Machine-learning estimates, not calculations

Calculations on IrO₂(100) (rutile structure) with a CoAl(110) overlayer with estimated r2SCAN+rVV10 (remark: this method has passed no lab check, and failed one on pairs that react) yield an ideal work of separation of 3.65 J/m². With estimated r2SCAN+rVV10, we obtain for BeAl₂O₄(100) [Pnma] covered by HfTe₂(0001) [P-3m1] (remark: this method failed a lab check: work of separation) an ideal work of separation of 0.47 J/m². With estimated r2SCAN+rVV10, we obtain for Hf(0001) [P6₃/mmc] covered by Co₂B(110) [I4/mcm] an ideal work of separation of 5.08 J/m². With estimated r2SCAN+rVV10, we obtain for Ir₂Si(001) [Pnma] covered by CoAl(100) [Pm-3m] an ideal work of separation of 4.72 J/m².